Formula & Space group & Case & Method & Remark & Result \\
\hline
YZn(100) on zinc orthostannate (010) [spinel (110)] & - & - & ML-r2SCAN+rVV10 & this method failed a lab check & work of separation 4.47 J m⁻² \\
Ba2NiNbO6 & No. 225 & - & ML-DFT-PBEsol & - & electrical resistivity at 300 K 41.9 micro-ohm cm \\
Rb5Tc2O6 & No. 15 & - & ML-DFT-r2SCAN & - & B0 32.0 GPa \\
Rb5Y3Se3O14F4 & No. 12 & - & ML-DFT-r2SCAN & - & effective mass of holes 10.9 m_e \\
La2ZnGaO6 & No. 12 & - & ML-DFT-HSE06 & - & estimated bandgap 0.00 eV \\
Sr2Ge3O8 & No. 12 & - & ML-DFT-r2SCAN & - & formation enthalpy -2.30 eV atom⁻¹ \\
SrCa3Mn4O12 & Pm & - & ML-r2SCAN+U & - & shear modulus of elasticity 112 GPa \\
RbMgInCl6 & No. 149 & - & ML-r2SCAN+rVV10 & - & estimated bandgap 4.57 eV \\
AuCu in contact with Ga2AsP(001) & - & - & ML-r2SCAN with HSE06 band edges & this method failed a lab check & Schottky barrier Φn 1.20 eV \\
Ca2Pt (310) surface & No. 140 & - & ML-r2SCAN+rVV10 & - & E_surf 0.86 J m⁻² \\
KU2O6 & No. 99 & - & ML-r2SCAN+U & - & B0 131 GPa \\
Rb3ReF7 & No. 8 & - & ML-DFT-r2SCAN & - & formation enthalpy -2.79 eV atom⁻¹ \\
Pt2Ga3 in contact with silicon(110), with Sr segregated at the interface & - & - & ML-r2SCAN with HSE06 band edges & this method failed a lab check & Schottky barrier Φn 0.62 eV \\
tantalum digermanide (10-10) contact on strontium oxide (100) & - & - & ML-r2SCAN+rVV10 with HSE06 band edges & this method failed a lab check & Schottky barrier Φn 1.03 eV \\
Co3ReTc2W6 (10-11) surface & No. 160 & - & ML-RPBE & - & E_ads of CO (RPBE) -2.01 eV \\
osmium & No. 223 & dilute Cu impurity & ML-DFT-r2SCAN & - & solution energy relative to the elemental solute 1.15 eV \\
LaInxLu1−xO3 (x = 0.25)/potassium tantalate, pseudomorphic on BaSnO3(001) & - & - & an ML model of a dielectric-dependent hybrid + spin-orbit coupling & this method failed a lab check & band offset VBM(first layer) − VBM(second layer) 0.17 eV \\
β-NaFeO2-type magnesium silicon nitride (100) covered by ruthenium(0001) & - & - & ML-r2SCAN+rVV10 with HSE06 band edges & - & Schottky barrier Φn 3.22 eV \\
Pt3Sn5 & R-3m & neutral Pt vacancy, Pt-rich & ML-DFT-r2SCAN & - & ΔEf 1.58 eV \\
Bi2ZnPtO6 & No. 14 & - & ML-DFT-r2SCAN & - & B0 136 GPa \\
Y3Al3Si2 & No. 63 & - & ML-DFT-r2SCAN & - & formation enthalpy -0.61 eV atom⁻¹ \\
Be2B7N7Te2 & P3 & interstitial N, in the growth that favours it most & ML-r2SCAN with HSE06 band edges & further charges may be stable & formation energy ΔEf with the Fermi level at the center of the bandgap 4.36 eV \\
amorphous Sb89Sc11 oxide & - & - & ML-DFT-r2SCAN & a learned potential made the glass & formation energy per atom (ΔEf) -1.92 eV atom⁻¹ \\
fluorite-type cadmium fluoride (111) covered by gallium(010) & - & - & ML-r2SCAN+rVV10 with HSE06 band edges & - & Schottky barrier Φn 0.26 eV \\